Surrogate-model predictions

Formula & Space group & Case & Method & Remark & Result \\
\hline
4H-SiC & - & Se on the C sublattice as a nearest neighbour of Ti at a site normally held by Si & ML-HSE06 & shallow levels aren't counted & thermodynamic +1/0 level above the valence band 2.6 eV \\
monoclinic HfO2 & P21/c & W_Hf substitutional defect paired with an interstitial Li atom at nearest-neighbour distance & ML-estimated HSE06 & shallow levels aren't counted & transition level above valence band (+3/+2) 2.63 eV \\